Machine-learned estimates follow: all values approximate what the named method would give, and none is a calculation or measurement. Some random noise has been added.

We report the ML-predicted r2SCAN work of separation after relaxation for Ti2N(101) (anti-rutile structure) coated with La(111), with 8.8e14 Zr atoms per square centimetre at the boundary (remark: not checked against measurements) as 2.0 J/m².
With exchange and correlation described by ML-predicted r2SCAN, the minimum segregation energy (interface minus semiconductor interior, at the most favourable site) for the F interstitial at the junction of SrGe (relaxed from COD 2311053) and Si(110) (remark: an idealized interface) is about -3.5 eV.
For the association energy (energy released on pairing, with all species neutral) for substitutional Li on the Zr site and the S_i defect in adjacent positions in the ZrSiO4 lattice, the ML-predicted HSE06 value is 6.6 eV.
In the case of substitutional Mg on the Si site at the buried interface of PdAs2 (relaxed from COD 9012346)-covered Si(001) (remark: an idealized interface), the dopant segregation energy (best interface site relative to the semiconductor interior, negative if the interface is preferred) from ML-predicted r2SCAN is -2.5 eV.
Note that the ML-predicted r2SCAN+rVV10 relaxed work of separation (cost per unit area of detaching the film, with the impurity on the more favourable face) for the Au(001)/bixbyite-type In2O3(110) boundary decorated with 2.8e14 S atoms per square centimetre (remark: this method failed a lab check: a work of adhesion's change between two substrates) is 0.7 J/m2.
If ML-predicted r2SCAN is used for an extra H atom between lattice sites sitting between the amorphous Ga0.7La0.3O1.5 film and the Si(001) surface (remark: an idealized interface; a learned potential made the glass), the resulting bulk-to-interface transfer energy (dopant energy at the best interface site minus that in the semiconductor) is -1.22 eV.
Result for B at a site normally held by Si located at the Si(111)/Cr3Ga (relaxed from COD 1524415) boundary (remark: an idealized interface), ML-predicted r2SCAN level, interface segregation energy (referenced to the dopant inside the semiconductor, negative if the best interface site attracts it): -0.9 eV.
